Estimated by a model fitted to DFT

| Compound | Space group | System | Functional | Remark | Result |
|---|---|---|---|---|---|
| monoclinic HfO2 | - | C occupying one Hf site with a single Se atom replacing O as its nearest neighbour | ML-predicted HSE06 | - | binding energy (positive if they attract) (C_Hf(-2) + Se_O(0) → C_Hf–Se_O(-2)) 2.22 eV |
| 4H-SiC | P63mc | Li_C-S_C complex | ML-estimated HSE06 | shallow levels aren't counted | transition level above valence band (+1/0) 1.35 eV |